Values estimated by a neural network for real and hypothetical materials:

Within ML-r2SCAN+rVV10 with HSE06 band edges, fcc Au(111) on a cubic SrMnO₃(100) substrate (remark: this method failed a lab check) is found to have an electron injection barrier of 0.22 eV.
Within ML-r2SCAN+rVV10 with HSE06 band edges, hexagonal Zr(0001) on a hexagonal CaAgP(0001) substrate (remark: this method failed a lab check) is found to have an electron injection barrier of 0.10 eV.